Estimated by a model fitted to DFT

Formula  Symmetry  System  Method  Remark  Result
anatase (TiO2)  -  Hf_Ti-Br_O associate  surrogate HSE06  shallow levels aren't counted  transition level above valence band (+4/+3) 0.61 eV
4H-SiC  P63mc  Bi on Si's site next to O on Si's site  ML-predicted HSE06  shallow levels aren't counted  transition level above valence band (+2/+1) 0.36 eV
diamond cubic Si  Fd-3m, no. 227  Cu_i-Co_i associate  ML-HSE06  -  binding energy (positive if they attract) (Co_i(+1) + Cu_i(0) → Co_i–Cu_i(+1)) 0.29 eV
m-HfO2  -  Sn_Hf-Ag_Hf associate  ML-estimated HSE06  -  binding energy (positive if they attract) (Ag_Hf(0) + Sn_Hf(0) → Ag_Hf–Sn_Hf(0)) 0.2 eV
bixbyite In2O3  -  V_O-Sc_In associate  ML-HSE06  -  binding energy (positive if they attract) (between neutral defects) -0.01 eV
monoclinic ZrO2  -  P_Zr-Fe_Zr associate  ML-estimated HSE06  shallow levels aren't counted  transition level above valence band (+1/0) 1.15 eV
cubic CaF2  Fm-3m, no. 225  Ti_Ca-Na_Ca associate  ML-HSE06  shallow levels aren't counted  transition level below conduction band (0/-1) 2.64 eV
zinc-blende ZnSe  -  Hf_Zn-F_Se associate  ML-predicted HSE06  -  binding energy (positive if they attract) (between neutral defects) 1.31 eV
Si3N4  P63/m  Pt migration by the interstitial mechanism, β-phase, charge +2  ML-predicted HSE06  -  migration barrier 0.72 eV
zinc-blende SiGe  F-43m  Al on Ge's site next to Al on Si's site, an ordered alloy  ML-HSE06  -  binding energy (positive if they attract) (Fermi level at the valence band's top) -0.05 eV
wurtzite AlN  P63mc  Mg on Al's site next to interstitial Na  estimated HSE06  -  binding energy (positive if they attract) (Fermi level at the conduction band's bottom) 0.67 eV
monoclinic ZnGaInO4  P2/m, no. 10  Zr_In-Sn_Ga associate, ordered alloy  ML-estimated HSE06  -  binding energy (positive if they attract) (Fermi level at the conduction band's bottom) -0.2 eV
orthorhombic Si2N2O  -  migration of the Ti interstitial, neutral charge state  surrogate r2SCAN  -  migration barrier 0.84 eV
alpha-Al2O3  R-3c  Ca on Al's site next to interstitial vanadium (V, which isn't a vacancy)  ML-estimated HSE06  -  binding energy (positive if they attract) (Ca_Al(-1) + vanadium_i(0) → Ca_Al–vanadium_i(-1)) 0.44 eV
zinc-blende GaSb  -  migration of the S interstitial, 2- charge state  surrogate r2SCAN  -  migration barrier 1.16 eV
rutile GeO2  P42/mnm  As on Ge's site next to Na on Ge's site  ML-estimated HSE06  -  binding energy (positive if they attract) (As_Ge(+1) + Na_Ge(-3) → As_Ge–Na_Ge(-2)) 1.42 eV
zinc-blende GaP  F-43m  Se on P's site next to Si on Ga's site  estimated HSE06  shallow levels aren't counted  transition level above valence band (+2/0) 2.01 eV
zinc-blende CdTe  -  migration of the W interstitial, 3+ charge state  ML-estimated r2SCAN  -  migration barrier 1.24 eV
wurtzite GaN  -  Li_i-V_N associate  ML-predicted HSE06  shallow levels aren't counted  transition level below conduction band (+1/0) 0.79 eV
2H-MoS2  P63/mmc, no. 194  Hf_Mo-Ca_Mo associate  surrogate HSE06  -  binding energy (positive if they attract) (Fermi level at mid-gap) -0.02 eV
zircon-type HfSiO4  -  migration of the Ga interstitial, 1- charge state  surrogate HSE06  -  migration barrier 0.55 eV
hexagonal La2O3  P-3m1  Ga on La's site next to interstitial vanadium (V, which isn't a vacancy)  ML-estimated HSE06  -  binding energy (positive if they attract) (Ga_La(0) + vanadium_i(+3) → Ga_La–vanadium_i(+3)) 1.07 eV
rhombohedral AlLaO3  -  migration of the Mn interstitial, 3+ charge state  surrogate r2SCAN  -  migration barrier 1.43 eV
beta-Ga2O3  -  Nb_Ga-Nb_Ga associate  ML-estimated HSE06  -  binding energy (positive if they attract) (Nb_Ga(+1) + Nb_Ga(+1) → Nb_Ga–Nb_Ga(+2)) -0.1 eV
diamond-cubic Ge  Fd-3m, no. 227  Be_i-Ga_Ge associate  surrogate HSE06  -  binding energy (positive if they attract) (Ga_Ge(-1) + Be_i(0) → Ga_Ge–Be_i(-1)) 0.24 eV
YOF  R-3m  Ti migration by the interstitial mechanism, rhombohedral, charge +2  surrogate r2SCAN  -  migration barrier 2.02 eV
BN  F-43m  Se on N's site next to interstitial Li  ML-estimated HSE06  shallow levels aren't counted  transition level above valence band (+2/0) 4.09 eV
monoclinic ZrHfO4  Pc, no. 7  W_Zr-Mg_Hf associate, ordered alloy  estimated HSE06  -  binding energy (positive if they attract) (Mg_Hf(-2) + W_Zr(-3) → Mg_Hf–W_Zr(-5)) -0.65 eV
wurtzite ZnO  P63mc  S on O's site next to interstitial K  surrogate HSE06  -  binding energy (positive if they attract) (S_O(0) + K_i(+1) → S_O–K_i(+1)) 0.09 eV
zinc-blende GaAs  F-43m, no. 216  Co_i-O_As associate  estimated HSE06  shallow levels aren't counted  transition level above valence band (+2/0) 0.44 eV
α-quartz SiO2  -  Zn_Si-Mg_Si associate  ML-predicted HSE06  -  binding energy (positive if they attract) (Mg_Si(-1) + Zn_Si(-1) → Mg_Si–Zn_Si(-2)) 0.9 eV
CuAu-I ordered GaInAs2  -  Zn_In-O_As associate, ordered alloy  estimated HSE06  -  binding energy (positive if they attract) (between neutral defects) 1.1 eV